These calculated values have been blurred a little, so none is exact

HfO2 (Pca21), F on O's site next to Si on Hf's site | approximate DFT-HSE06 | association energy (positive if bound) for F_O^{+1} + Si_Hf^{0} -> (F_O-Si_Hf)^{+1}: 1.19 eV